W7Cu17Fe7Hf14Y2 in P4/mmm by ML-r2SCAN => Young's modulus E 179 GPa
ThFePo3 in Cmcm by ML-r2SCAN+rVV10 => maximum magnetic moment on an individual atom 3.21 μB
Ba3PdMg3Si2 (barium palladium magnesium silicide) in Amm2 by ML-r2SCAN => interband ε_2 at 1.25 eV 17.3
Sr-Fe-Al compound SrFe3Al9 in C2/m by ML-r2SCAN => degree of spin polarization of the current 36 %